1. SrGe$_3$ (No. 221): ML-DFT (r2SCAN) elastic shear modulus 39 GPa
2. Mo$_5$Si$_3$ in contact with InP(110): ML-r2SCAN with HSE06 band edges (remark: this method failed a lab check) n-type barrier height 0.3 eV
3. amorphous Hf$_{0.8}$Ho$_{0.2}$O$_{1.63}$N$_{0.18}$/4H-SiC interface: ML-r2SCAN with hybrid band edges (remark: a learned potential made the glass; this method failed a lab check; 4f levels left out) conduction band offset (CBO, the insulator relative to the semiconductor) 0.5 eV
4. SrAl$_2$VO$_6$ (No. 146): ML-hybrid DFT (HSE06) predicted bandgap 2.8 eV
5. Li2Sc5In9 (P4/nmm), neutral In vacancy, In-rich: ML-DFT (r2SCAN) formation energy 1.1 eV
6. monolayer WSi2N4 on CoSi2(111): ML-r2SCAN+rVV10 unrelaxed W$_{sep}$ 0.3 J/m2
7. Sc$_2$CoNi$_3$ (No. 166), (01$\bar{1}$2) facet: an ML model of the study of adsorption in HSE06+D4 (starting from r2SCAN's structures) ΔE$_{ads}$ of O (HSE06-D4) -2.5 eV
8. amorphous AlSiO$_x$N$_y$ (Al:Si = 51:49, O:N = 34:66): ML-r2SCAN with HSE06's shift (remark: a learned potential made the glass; this method failed a lab check) predicted E$_{Tauc}$ 4.7 eV
9. Ca$_4$Ga (No. 12): ML-DFT (r2SCAN) intraband plasma energy at the r2SCAN level 2.4 eV
10. BaPdIn$_5$ (No. 166), (12$\bar{3}$2) facet: an ML model of the study of adsorption in HSE06 (starting from r2SCAN's structures) HSE06-calculated sulfur adsorption energy ΔE_S -1.2 eV
11. monolayer GaSe on TiC(100): ML-r2SCAN+rVV10 with HSE06 band edges (remark: this method failed a lab check) n-type barrier height 1.0 eV
12. HgCd(SeCN)4 (I-4): ML-DFT (r2SCAN) ΔH$_f$ 0.2 eV per atom
13. Sr4Ru2O9 (P321): ML-hybrid DFT (HSE06) predicted bandgap 2.9 eV
14. CoNi$_5$Pt$_6$ (No. 65), platinum vacancy (V$_\text{Pt}$) diffusion, path: the easiest: ML-r2SCAN on a learned potential's paths activation energy for migration 1.6 eV
15. W(110) on MgB2(10−11) (aluminium diboride structure): ML-r2SCAN+rVV10 (remark: this method failed a lab check) work of separation W$_{sep}$ 3.9 J/m2
16. CuPd(110) on CaWO4(112) (scheelite structure): ML-r2SCAN+rVV10 (remark: this method failed a lab check) work of separation W$_{sep}$ 0.7 J/m2